## BaGeP2 in P41212
ML-r2SCAN results
elastic constant C44: 26.0 GPa

## Sc4NpSe2S in P-6m2
ML-r2SCAN results
elastic constant C44: 59.6 GPa

## AlInSc3 in Cmcm, #63
ML-r2SCAN results
elastic constant C44: 58.4 GPa

## Sn2Ni2ZnSr12N in Pm-3m, #221
ML-r²SCAN+rVV10 results
elastic constant C44: 19.2 GPa

## UPdTe3 in Pnma, #62
ML-r2SCAN results
elastic constant C44: 24.0 GPa

## V2CuPdPt4 in P4mm
ML-r2SCAN results
elastic constant C44: 117.4 GPa

## Cs2Na3P3O10 in C2/c
ML-r2SCAN results
elastic constant C44: 17.7 GPa

## SrRu2Ga5 in Immm
ML-r2SCAN results
elastic constant C44: 32.4 GPa

## Ba3Si4As6 in P21/m
ML-r²SCAN+rVV10 results
elastic constant C44: 29.8 GPa

## TaCrPd6 in P4/mmm
ML-r2SCAN results
elastic constant C44: 111.4 GPa

## Cu5Zn4La in P4/mmm, #123
ML-r2SCAN results
elastic constant C44: 50.6 GPa

## V5Nb3La2Sb3P4 in Cmcm, #63
ML-r²SCAN+rVV10 results
elastic constant C44: 68.3 GPa

## LaCa8Sr7Si16P16 in P-1, #2
ML-r²SCAN+rVV10 results
elastic constant C44: 31.6 GPa

## Cu3AuC2 in P4/mmm
ML-r2SCAN results
elastic constant C44: 37.4 GPa

## Sr3Ca6Al4Zn4Si9Pd21 in P6_3mc, #186
ML-r2SCAN results
elastic constant C44: 40.8 GPa

## Rb2WO6Se in Pnma, #62
ML-r2SCAN results
elastic constant C44: 16.5 GPa

## CaBr in Fm-3m, #225
ML-r²SCAN+U results
elastic constant C44: 10.0 GPa

## ZnNi2Ta in P4/mmm, #123
ML-r2SCAN results
elastic constant C44: 121.1 GPa

## Zr6Co4Si9Ir2Rh3 in R-3m, #166
ML-r2SCAN results
elastic constant C44: 100.3 GPa

## GaSrON in Pca2_1, #29
ML-r2SCAN results
elastic constant C44: 49.9 GPa

## Sm2Ti6Se in P-62m, #189
ML-r2SCAN results
elastic constant C44: 43.8 GPa

## Pd2RuLa4 in C2/m, #12
ML-r2SCAN results
elastic constant C44: 18.2 GPa

## Ba2Pt4Ge5 in Cmcm
ML-r2SCAN results
elastic constant C44: 42.5 GPa

## Cu3IrSc2 in R-3m, #166
ML-r2SCAN results
elastic constant C44: 50.7 GPa